Estimates, from a fitted model

Columns: ML-estimated energy gap [eV]; ML-estimated low-frequency dielectric constant
As2Pd0.04Pt0.96 | 0.52 28.0
Hg0.94Cd0.06C2N2 | 5.4 5.7
CsLaGa0.04Ge0.96S4 | 3.5 11.0
KPrTiO4 | 3.9 32.4
NaCaSb | 1.4 14.8
ZnW0.68Mo0.32O4 | 3.3 14.5
Na2In2SnS1.2Se4.8 | 2.3 9.6
RbInOSe | 2.5 8.8
AgP3H2O9 | 4.4 6.1
NdV4S8 [F-43m] | 0.20 18.3
Tb4AlBiS9 | 2.0 22.2
Zn2Si2AsP3 | 2.0 11.4
RbMn0.05Ca0.95F3 | 8.6 7.2
BaMgAl2O5 | 5.9 10.5
SrAg2GeSe4 | 1.4 13.2
Sr2HoAg4.8Li0.2S6 | 1.9 13.7
Cs2Te0.96I6O0.04 | 1.4 8.7
SiN0.1O1.9 | 7.8 4.61
BOsS | 1.3 15.3
Fe2GeSe4 | 0.58 15.5
Al2Fe0.05Ni0.95O4 | 3.4 8.5
PdS1.62Se0.38 [Pbca] | 0.73 14.6
Te3Tl3Ge | 0.8 29.1
Mg0.03Cd0.97Se | 1.9 9.5
Nd3AsO7 | 4.6 17.4
AgIn(AsS3)2 [No. 2] | 1.9 16.6
K2CPSClO4 | 5.0 5.7
In0.0134Ir0.6566Se2 | 0.69 15.2
Co2.25Zn0.75O4 | 1.8 10.4
EuCdSnS4 | 2.2 11.7
Zn3GeSe4 | 2.1 12.2
C24H26B2O2S1.98Mo0.02 | 2.5 3.49